Rough figures, taken from calculations and perturbed at random.

Based on approximate LDA (Quantum ESPRESSO, on a learned potential's structure, mesh ang: 32), the segregation energy per defect for the Σ11(113) Cu GB in a 2-fold simulation cell with solute C inserted into interstitial void 1 is estimated at -0.98 eV.
Within approximate HSE06 with spin–orbit coupling, the hole barrier from the first layer into the second for In0.0625Ga0.9375As0.5P0.5/GaAs on GaAs(001) comes to -0.16 eV.
This section concerns SnSe2(0001) with a Ta2Si(112) overlayer (remark: this method failed a lab check: a barrier's change between two metals on one substrate), whose hole barrier in approximate r2SCAN+rVV10 with HSE06 band edges is 1.52 eV.
Evaluating the shift of the band offsets (InAs less GaSb) for P in place of Sb at the interface of InAs on GaSb(001) (1.33×10¹⁴ per cm²) with approximate HSE06 hybrid DFT gives 0.00 eV.
With approximate PBE0, the binding energy (positive if they attract) (Sc_Al(0) + Ti_Al(+1) → Sc_Al–Ti_Al(+1)) for the (Ti(Al) + Sc(Al)) complex in wurtzite aluminum nitride (P63mc) is 0.22 eV.
The approximate HSE06 hybrid DFT binding energy (positive if they attract) (Fermi level at the valence band's top) for N on O's site next to a vacancy of Al in theta-Al2O3 (C2/m) (remark: N_O–v_Al(+4) may not be converged; N_O–v_Al can rearrange into a lower defect; v_Al(+2) can rearrange into a lower defect; the host may rearrange around v_Al(+2)) is 6.21 eV.
Evaluating the segregation energy from the bulk for the Si/amorphous Ti0.50Si0.50 interface (sample 7) with Sn in place of Si at site 3 of layer 1 (neighboring atoms: 4 Ti and 2 Si) with approximate r2SCAN (VASP, relaxed) gives about -0.2 eV.
